Approximate values: calculated results with some random noise added.

For the copper(111)/molybdenum disilicide (001) (molybdenum disilicide structure) interface, we find the approximate r2SCAN+rVV10 work of separation to be 3.5 J/m².
Next is tetragonal pentamolybdenum trisilicide (100)/tetragonal yttrium pyrogermanate (001) (remark: this method failed a lab check: work of separation), where approximate r2SCAN+rVV10 puts the work of separation at about 2.0 J/m².
The work of separation obtained with approximate r2SCAN+rVV10 for the tin(100)/calcium molybdate (001) (scheelite structure) interface (remark: this method failed a lab check: a work of adhesion's change between two substrates) is about 0.86 J/m².
[approximate r2SCAN+rVV10] The work of separation for cubic indium arsenide (111)A/trigonal MgBe₂N₂(0001) is 0.7 J/m².
For a system consisting of the copper(111)/MoSi-terminated trimolybdenum silicide (001) (A15 structure) interface, the approximate r2SCAN+rVV10 work of separation is about 3.7 J/m².
In the case of tetragonal Hf₃Si₂(100)/orthorhombic platinum silicide (011), the work of separation from approximate r2SCAN+rVV10 is 3.66 J/m².
According to approximate r2SCAN+rVV10, the work of separation for the platinum(001)/silicon nitride (101̄0) (β-silicon nitride structure) interface (remark: this method failed its lab check) equals about 2.33 J/m².
Our approximate r2SCAN+rVV10 estimate of the work of separation for hexagonal Pt₂B(0001)/cubic ScPt₃(111) is about 3.51 J/m².
For the work of separation of rhombohedral gallium oxide (0001)/cubic carbon(111), approximate r2SCAN+rVV10 yields 1.9 J/m².
Within the approximate r2SCAN+rVV10 approximation, the work of separation for cubic barium stannate (110)/rhombohedral barium hexafluorotitanate (011̄2) takes the value about 1.12 J/m².
For the iridium(111)/Mg-terminated potassium magnesium fluoride (001) (cubic perovskite structure) interface (remark: this method failed a lab check: a work of adhesion's change between two substrates), approximate r2SCAN+rVV10 gives the work of separation as 0.2 J/m².
Entry for F-43m BN(110) on F-43m ZnTe(110): approximate r2SCAN+rVV10 work of separation = 0.15 J/m².
Turning to orthorhombic V₃B₄(001)/tetragonal Mo₃B₂(201), the approximate r2SCAN+rVV10 work of separation amounts to about 4.6 J/m².
Note on rutile ruthenium dioxide (100)/tetragonal titanium trialuminide (112): work of separation with approximate r2SCAN+rVV10 is about 5.50 J/m².
